Surrogate-model predictions

Formula; Case; Functional; Complex binding energy, Sc_Al(0) + Cr_i(+3) → Sc_Al–Cr_i(+3) [eV]
wurtzite AlN; Sc on Al's site next to interstitial Cr; surrogate HSE06; 0.16